Machine-learning estimates, not calculations

[ML-estimated r²SCAN+rVV10] L12-ordered CuAu3(111)/rhombohedral B13C2(0001): interface separation energy = 2.87 J/m^2
[ML-estimated r²SCAN+rVV10] cubic GaAs(111)B/tetragonal AgAuF4(112): interface separation energy = 1.02 J/m^2
[ML-estimated r²SCAN+rVV10] Cmcm Hf3AlN(010) on Pm-3m AuZn(100): interface separation energy = 4.03 J/m^2
[ML-estimated r²SCAN+rVV10] Pm-3m RuAl(100) on Pm-3n V3Ge(100): interface separation energy = 6.03 J/m^2
[ML-estimated r²SCAN+rVV10] cubic GaP(111)B/cubic CdF2(111): interface separation energy = 0.85 J/m^2
[ML-estimated r²SCAN+rVV10] hexagonal LaGa2(0001)/cubic HfO2(111) (remark: this method failed a lab check: work of separation): interface separation energy = 1.4 J/m^2
[ML-estimated r²SCAN+rVV10] W(110) on Ni2Si(100) (Co2Si structure) (remark: this method has passed no lab check, and failed one on pairs that react): work of interfacial separation per unit area = 4.39 J/m^2
[ML-estimated r²SCAN+rVV10] cubic KMgF3(110)/orthorhombic Sr2Nb2O7(010): interface separation energy = 0.83 J/m^2
[ML-estimated r²SCAN+rVV10] orthorhombic YGe3(010)/double perovskite Ca3WO6(001) (remark: this method failed a lab check: work of separation): interface separation energy = 2.16 J/m^2
[ML-estimated r²SCAN+rVV10] Pnma CoB(210) on F-43m NiMnSb(110): interface separation energy = 3.03 J/m^2
[ML-estimated r²SCAN+rVV10] I4/mcm Mo5Si3(110) on P6422 TaSi2(10-10): interface separation energy = 3.9 J/m^2
[ML-estimated r²SCAN+rVV10] orthorhombic Sr2Nb2O7(010)/PbFCl-type NdSF(001): interface separation energy = 0.7 J/m^2
[ML-estimated r²SCAN+rVV10] P63/mmc V2AlC(0001) on Fm-3m NiO(100) (remark: this method failed a lab check: work of separation): interface separation energy = 1.64 J/m^2
[ML-estimated r²SCAN+rVV10] hexagonal YCu5(0001)/orthorhombic Ag2SO4(001) (remark: this method failed a lab check: work of separation): interface separation energy = 2.21 J/m^2
[ML-estimated r²SCAN+rVV10] hexagonal Ta4AlC3(0001)/hexagonal Ti2InN(0001): interface separation energy = 5.64 J/m^2
[ML-estimated r²SCAN+rVV10] γ-Ni(100)/monoclinic HfS3(001) (remark: this method failed a lab check: work of separation): interface separation energy = 2.33 J/m^2
[ML-estimated r²SCAN+rVV10] Pm-3m TbMg(100) on P21/c Co2Al9(001): interface separation energy = 2.93 J/m^2
[ML-estimated r²SCAN+rVV10] hexagonal Ti2InN(0001)/orthorhombic PdGe(011): interface separation energy = 3.52 J/m^2
[ML-estimated r²SCAN+rVV10] cubic LaSn3(100)/monoclinic Ir4Si5(100): interface separation energy = 2.07 J/m^2
[ML-estimated r²SCAN+rVV10] rhombohedral Pd20Te7(11-20)/trigonal MgBr2(0001) (remark: this method failed a lab check: work of separation): interface separation energy = 0.31 J/m^2
[ML-estimated r²SCAN+rVV10] P6322 Ni3N(0001) on Cmcm ScGe2(021): interface separation energy = 3.57 J/m^2
[ML-estimated r²SCAN+rVV10] P63/mmc WB2(0001) on Immm Sr2PdO3(001) (remark: this method failed a lab check: work of separation): interface separation energy = 1.7 J/m^2
[ML-estimated r²SCAN+rVV10] Pna21 MgSiN2(120) on P63mc AlN(10-10): interface separation energy = 4.74 J/m^2
[ML-estimated r²SCAN+rVV10] C2/m TaAs2(10-1) on P-3m1 La2O3(0001) (remark: this method failed a lab check: work of separation): interface separation energy = 0.61 J/m^2